At the ML-r2SCAN+rVV10 with HSE06 band edges level, the fcc Al(111)/cubic BeS(110) contact (remark: this method failed a lab check) shows an electron barrier of 1.40 eV.
According to ML-r2SCAN+rVV10 with HSE06 band edges, Pnma Pd3B(010) on Pca21 ZrO2(100) (remark: this method failed a lab check) has an electron barrier of 1.50 eV.